Machine-learning estimates, not calculations

| formula | theory | remark | work of separation [J/m²] |
|---|---|---|---|
| orthorhombic zirconium digermanide (010) covered by face-centered cubic thorium(100) | estimated r²SCAN+rVV10 | - | 3 |
| cubic zinc telluride (110) covered by cubic yttrium dodecaboride (110) | estimated r²SCAN+rVV10 | this method failed a lab check: work of separation | 1.2 |
| bct indium(001) covered by cubic Cu<sub>3</sub>Au(100) | estimated r²SCAN+rVV10 | - | 2.3 |
| P63/mmc Ru2B3(10-11) on F-43m ErNiSb(110) | estimated r²SCAN+rVV10 | this method failed a lab check: work of separation | 3 |
| thallium(0001)–silicon nitride (10−10) (α-silicon nitride structure) interface | estimated r²SCAN+rVV10 | this method failed its lab check | 1.1 |
| pyrochlore bismuth iridate (100) covered by cubic FeNi<sub>3</sub>(100) | estimated r²SCAN+rVV10 | - | 2.5 |
| β-TeO<sub>3</sub>(10-11) covered by rhombohedral magnesium titanate (0001) | estimated r²SCAN+rVV10 | - | 1.3 |
| MgCu2-type ZrW<sub>2</sub>(110) covered by hexagonal yttrium diboride (10-10) | estimated r²SCAN+rVV10 | - | 6.4 |
| cubic barium sulfide (100) covered by rock-salt ThGe(100) | estimated r²SCAN+rVV10 | this method failed a lab check: work of separation | 0.5 |
| cubic titanium nitride (100) covered by rutile-type ruthenium dioxide (100) | estimated r²SCAN+rVV10 | - | 2.7 |
| orthorhombic hafnium monosilicide (110) covered by cubic HfW<sub>2</sub>(110) | estimated r²SCAN+rVV10 | - | 4.9 |
| Pnnm Ti2Se(110) on Im-3m Fe(111) | estimated r²SCAN+rVV10 | - | 4.2 |
| iridium(001)–Y-terminated yttrium diboride (11−21) (aluminium diboride type) interface | estimated r²SCAN+rVV10 | this method has passed no lab check, and failed one on pairs that react | 4 |
| orthorhombic iridium monosilicide (101) covered by monoclinic CuAl(11-2) | estimated r²SCAN+rVV10 | - | 3.1 |
| orthorhombic potassium triselenide (110) covered by hexagonal tantalum diboride (10-12) | estimated r²SCAN+rVV10 | this method failed a lab check: work of separation | 2.2 |
| hexagonal zinc(10-10) covered by cubic Nb<sub>3</sub>Pt(110) | estimated r²SCAN+rVV10 | - | 3.6 |